Estimated by a model fitted to DFT

Compound, Functional, Remark, Work of separation [J m⁻²]
Ca(001) on ZnO(11−20) (wurtzite structure), surrogate r²SCAN+rVV10, this method failed a lab check: a work of adhesion's change between two substrates, 1.81
LaMg3(110)/SrO(100), surrogate r²SCAN+rVV10, this method failed a lab check: work of separation, 0.77
P4/nmm LaCuOS(102) on Fm-3m BaO(100), surrogate r²SCAN+rVV10, -, 0.97
F-43m ScNiSb(110) on I-42m Cu2ZnSiTe4(110), surrogate r²SCAN+rVV10, -, 1.23
KAuO2(010)/Ba3In2O6(001), surrogate r²SCAN+rVV10, -, 0.3
HoRh(111)/Cs2PbCl6(111), surrogate r²SCAN+rVV10, this method failed a lab check: work of separation, 1.95
Cmce Ga(100) on I4/mcm Ta2B(101), surrogate r²SCAN+rVV10, -, 3.53
CoF2(100)/AlInP2(100) [zincblende (110)], surrogate r²SCAN+rVV10, -, 1.51